# A fitted model's guesses (not first-principles results)

[ML-r2SCAN meta-GGA] Tm3Sc7In7Cu2Rh in R-3: permittivity at 633 nm (ε2) = 18.9
[ML-r2SCAN meta-GGA] La₃AuAl₃Sn₂ in P-62m: permittivity at 633 nm (ε2) = 26.4
[ML-r2SCAN meta-GGA] Ti₃Ru₂P in P6₃/mmc: permittivity at 633 nm (ε2) = 32.0
[ML-r2SCAN meta-GGA] Sr₃Co₇Al₂ in R-3m: permittivity at 633 nm (ε2) = 17.2
[ML-r2SCAN meta-GGA] Pd₄CuAl₃ in P4/mmm: permittivity at 633 nm (ε2) = 7.7
[ML-r2SCAN meta-GGA] Mg₃IrAl₁₂ in C2/m: permittivity at 633 nm (ε2) = 35.1
[ML-r2SCAN meta-GGA] Ca₃AuAl₃Sn₂ in Imm2: permittivity at 633 nm (ε2) = 30.2
[ML-r2SCAN meta-GGA] Ti₄Al₅Ho in C2/m: permittivity at 633 nm (ε2) = 20.0